Estimates, from a fitted model

For each compound: ML-estimated bandgap [electron-volts]; ML-estimated Debye temperature [kelvin]; ML-estimated coefficient of thermal conductivity [W/(m K)]
Si0.91O0.09, 0.99 540 11
BaMoPtO6, 2.09 290 3.5
CaMgTe2, 3.03 240 2.3
Na1.26Li0.74Te, 2.85 230 2.0
CsLuSn0.6Ge0.4S4, 2.76 190 0.9
CdNi(GeO3)2, 3.40 460 4.5
K2BaSe2(H2Te)2, 2.71 150 1.1
ZnSnS2, 1.88 250 1.7